Calculated results with some random noise added

* HfZrO4 [Pc], O interstitial, an ordered alloy: approximate HSE06 ε(0/-2) − E_V 2.44 eV
* alpha-quartz SiO2, nearest-neighbor pair of substitutional P on the Si sublattice and Mg on the Si site: approximate HSE06 (remark: the host may rearrange around Mg_Si–P_Si(+2); the host may rearrange around Mg_Si–P_Si(+1)) (+2/+1) level measured from the valence band maximum 0.8 eV
* α-Al2O3, complex of a single La atom replacing Al and a single Si atom replacing Al at nearest-neighbour separation: approximate HSE06 +2/+1 charge-state transition energy above the VBM 0.42 eV
* monoclinic HfO2, single N atom replacing O in the first coordination shell of substitutional Ta on the Hf site: approximate HSE06 (remark: N_O–Ta_Hf(+6) has rearranged away from the named sites; N_O–Ta_Hf(+6) may not be converged; the host may rearrange around N_O–Ta_Hf(+5)) transition level above valence band (+6/+5) 0.52 eV
* bixbyite Sc2O3, H at an interstitial site paired with a single Zr atom replacing Sc at nearest-neighbour distance: approximate HSE06 transition level above valence band (0/-2) 5.39 eV
* crystalline InGaZnO4, with Ga and Zn ordered in rows, Si_Ga substitution paired with a vacant Zn site: approximate HSE06 (remark: the host may rearrange around Si_Ga–v_Zn(+2); a lower state of Si_Ga–v_Zn(+2) may be missing) transition level above valence band (+2/-1) 0.24 eV
* β-Si3N4, O on N's site next to O on N's site: approximate HSE06 +2/0 charge-state transition energy above the VBM 3.46 eV
* wurtzite GaN, complex of tin at a gallium site and an extra, interstitial hydrogen atom: approximate HSE06 +2/0 level relative to the VBM 2.5 eV
* zinc-blende GaAs [F-43m], substitutional Si on the Ga site paired with O on the As sublattice at nearest-neighbour distance: approximate HSE06 +2/0 level, VBM-referenced 0.9 eV
* zinc-blende BN, nitrogen vacancy beside sulfur at a nitrogen site: approximate HSE06 (remark: S_N–v_N can rearrange into a lower defect; at or just beyond a band edge in HSE06) transition level above valence band (+3/+2) -0.39 eV
* 2H-AlN, C on N's site next to C on N's site: approximate HSE06 transition level above valence band (0/-1) 1.87 eV
* β-Ga2O3, Hf substituting for Ga next to the Ti_Ga substitutional defect: approximate HSE06 energy of the +2/+1 transition above the valence band top 3 eV
* 4H-SiC, B_Si substitution next to substitutional C on the Si sublattice: approximate HSE06 0/-1 thermodynamic level (from VBM) 0.67 eV
* 2H-MoS2 [P63/mmc], complex of F on the S site and substitutional Se on the S sublattice: approximate HSE06 (remark: F_S–Se_S(0) has its parts in two layers; F_S–Se_S(-1) has its parts in two layers) 0/-1 ionization level above the VBM 1.39 eV